Estimates for ideal, clean interfaces

Crystal; Functional; Remark; Result
Cmcm CaAg(010) on Cmc21 K2S3(110); ML-predicted r²SCAN+rVV10; this method failed a lab check: work of separation; interface separation energy 1.07 J/m²
Pnnm PtGe2(010) on P-3m1 BaMg2Sb2(10-11); ML-predicted r²SCAN+rVV10; this method failed a lab check: work of separation; interface separation energy 0.86 J/m²
P-3m1 TiSe2(0001) on Pm-3m TaIr3(111); ML-predicted r²SCAN+rVV10; -; interface separation energy 1.59 J/m²
Pmc2_1 InGaN2(010) [wurtzite (10-10)] on Pnma TaVO5(100); ML-predicted r²SCAN+rVV10; -; interface separation energy 0.65 J/m²
I4_1md NbP(101) on P4bm Ba2TiSi2O8(110); ML-predicted r²SCAN+rVV10; this method failed a lab check: work of separation; interface separation energy 1.62 J/m²
P-31c Ti6O(0001) on P6/mmm MgB2(0001); ML-predicted r²SCAN+rVV10; -; interface separation energy 8.38 J/m²
Pm-3m YMg(100) on Pnma ZrGe(010); ML-predicted r²SCAN+rVV10; -; interface separation energy 2.32 J/m²
Sr(111) on Co-ended CoSi(111) (FeSi structure); ML-predicted r²SCAN+rVV10; this method has passed no lab check, and failed one on pairs that react; work of interfacial separation per unit area 2.17 J/m²
Pnma InSbS3(001) on Pnma CuSbS2(001); ML-predicted r²SCAN+rVV10; -; interface separation energy 0.35 J/m²
P6322 Ni3N(11-21) on I4/mmm TaNi2(001); ML-predicted r²SCAN+rVV10; -; interface separation energy 4.19 J/m²
Fm-3m Cu(100) on P2_13 PdGa(110); ML-predicted r²SCAN+rVV10; -; interface separation energy 2.65 J/m²
P-4m2 Si3Ge(110) [diamond structure (100)] on Pnnm FeAs2(010); ML-predicted r²SCAN+rVV10; -; interface separation energy 2.2 J/m²
P6_3/mmc Zr2InN(0001) on Pm-3n V3Si(100); ML-predicted r²SCAN+rVV10; -; interface separation energy 4.16 J/m²
Fm-3m ScSb(100) on P4_2/mnm MgSb2O6(100); ML-predicted r²SCAN+rVV10; this method failed a lab check: work of separation; interface separation energy 1.63 J/m²
Fd-3m Bi2Ir2O7(100) on Pm-3m HfRu(100); ML-predicted r²SCAN+rVV10; -; interface separation energy 5.54 J/m²
Fd-3m NdMg2(111) on Pm-3m TbHg(100); ML-predicted r²SCAN+rVV10; -; interface separation energy 2.34 J/m²